None of the values below was calculated or measured; each is a machine-learned estimate of what the named method would yield. Some random noise has been added.

Our ML-HSE06 estimate of the binding energy (drop in energy from two distant neutral defects to one neutral pair) for silicon with a substitutional W atom sitting right next to Mn occupying one Si site is 1.95 eV.
This section concerns one Hf atom in an interstitial position next to Na at an interstitial site in germanium, whose pair binding strength (energy by which the neutral pair lies below its separate neutral constituents) in ML-HSE06 is 0.55 eV.
The ML-HSE06 data give the defect-pair binding energy (all species neutral, positive for attraction) for the Fe interstitial directly beside the Zn_i defect in silicon as 1.15 eV.
In this work, the neutral-pair binding energy for the Be-on-Ge substitution and Br occupying one Ge site in adjacent positions in the SiGe, ordered as zinc blende (the real alloy is random) lattice at the ML-HSE06 level is 1.8 eV.
The pair dissociation energy (energy needed to split the neutral pair into isolated neutral defects) that ML-HSE06 assigns to the Cl_Ge substitutional defect next to the Cr-on-Ge substitution in Ge (Fd-3m) is 1.9 eV.
